Estimates for ideal, clean interfaces

orthorhombic FeAl6(001) on a cubic HfC(100) substrate | surrogate r2SCAN+rVV10 | work of separation per unit area 2.33 J/m2
Cmcm SrSn(111) on I4/mmm WSi2(110) | surrogate r2SCAN+rVV10 | work of separation per unit area 1.81 J/m2
I41/amd Sn(100) on P-4m2 CdZnTe2(112) [zincblende (110)] | surrogate r2SCAN+rVV10 (remark: this method failed a lab check: work of separation) | work of separation per unit area 0.48 J/m2
Fm-3m ThGe(100) on Pa-3 ZnSe2(100) | surrogate r2SCAN+rVV10 (remark: this method failed a lab check: work of separation) | work of separation per unit area 2.32 J/m2
cubic MgAg(110) on a tetragonal Sn(101) substrate | surrogate r2SCAN+rVV10 | work of separation per unit area 1.44 J/m2
face-centered cubic Pt(110) on a hexagonal WC(10-11) substrate | surrogate r2SCAN+rVV10 | work of separation per unit area 5.08 J/m2
hexagonal ScB2(0001) on a tetragonal Hf2Si(101) substrate | surrogate r2SCAN+rVV10 | work of separation per unit area 4.66 J/m2
P-3m1 La2O2Se(01-11) on F-43m BAs(110) | surrogate r2SCAN+rVV10 | work of separation per unit area 0.79 J/m2
hexagonal BeO(10-10) on an orthorhombic InBr(010) substrate | surrogate r2SCAN+rVV10 | work of separation per unit area 0.42 J/m2
Pm-3m ZrRu(100) on I-4 Ni3P(110) | surrogate r2SCAN+rVV10 | work of separation per unit area 3.86 J/m2
monoclinic TiS3(001) on a cubic BaF2(110) substrate | surrogate r2SCAN+rVV10 | work of separation per unit area 0.28 J/m2
cubic LaNi2(100) on an orthorhombic Ru2Si(010) substrate | surrogate r2SCAN+rVV10 | work of separation per unit area 3.56 J/m2